Predictions of a model fitted to DFT for possibly hypothetical materials (not first-principles results):

ML-DFT-r2SCAN run on Cu2BaSbAsSe6 (space group P-1, #2) finished: shear elastic modulus = 14 GPa
ML-r²SCAN+rVV10 with HSE06 band edges run on Sc(0001)/ML SnSe contact (remark: this method failed a lab check) finished: n-type Schottky barrier height = 0.7 eV
ML-DFT-HSE06 run on Al8Si7GeO28 (space group P1, #1) finished: estimated E_gap = 6.7 eV
ML-r²SCAN+rVV10 run on amorphous Hf–Zr–Ba–O–N (30.5 at.% Hf, 5.7 at.% Zr, 1.5 at.% Ba, 39.3 at.% O and 23.1 at.% N) (remark: a learned potential made the glass) finished: mass density (ρ) = 9.0 g/cm³
ML-DFT-r2SCAN run on a-SiO2/BeO_x/a-HfO2 (remark: a learned potential made the glass; this method failed a lab check; the HfO2 is largely crystalline) finished: Vth change = 0.05 V
ML-r²SCAN+rVV10 run on two-layer Ta2PtSe6 (remark: this method failed a lab check) finished: work of adhesion = 0.34 J/m^2
ML-DFT-r2SCAN run on Sm7SiRh7S2O21 (space group Cm, #8) finished: shear elastic modulus = 63 GPa
ML-r²SCAN+rVV10 with HSE06 band edges run on NiAl(110)/AlN(0001)B contact, coincidence cell 2 (remark: this method failed a lab check) finished: n-type Schottky barrier height = 2.6 eV
ML-DFT-r2SCAN run on NbTaO4 (space group P21, #4) (remark: without LO-TO splitting) finished: highest optical phonon frequency at Γ = 798 cm^-1
ML-r²SCAN+rVV10 run on SnSrCs2I6 (space group P21/c, #14), (10-2) face finished: surface energy = 0.2 J/m^2
ML-DFT-r2SCAN run on ZnO(000-1) with a ZrPt3 overlayer finished: interface energy E_int = 0.4 J/m^2
ML-r²SCAN+rVV10 run on CuGa2AsTe2 (space group Cm) finished: isotopically pure average lattice thermal conductivity at 300 K (r2SCAN, BTE) = 12 W m⁻¹ K⁻¹
ML-HSE06 on a learned potential's paths run on Ti4Ca3BaO12 (space group I4mm, #107), O vacancy (V_O) diffusion, ion charge: -2, path: the easiest finished: barrier height for migration = 0.5 eV
ML-r²SCAN+rVV10 with HSE06 band edges run on BiAlO3(11-20)/CaS(100) finished: valence band step from the substrate to the film = -1.3 eV
ML-HSE06+SOC run on junction between GaP0.4375As0.5625 and Ga0.75Al0.25As grown on InAs(110) (remark: this method failed a lab check) finished: valence band step from the second layer to the first layer = 0.1 eV
ML-HSE06+SOC run on junction between ZnS0.3125Se0.5Te0.1875 and In0.6875Ga0.3125As0.3125P0.6875 grown on GaAs(001) (remark: this method failed a lab check) finished: conduction band step from the first layer to the second layer = -0.4 eV